Estimated by a model fitted to DFT

4H-SiC, Mg-on-Si substitution with an extra N atom between lattice sites as its nearest neighbour; ML-HSE06; binding energy (positive if they attract) (between neutral defects): 2.4 eV
monoclinic HfO2, Cu_i interstitial paired with interstitial F; ML-predicted HSE06 (remark: shallow levels aren't counted); 0/-2 level, VBM-referenced: 5.06 eV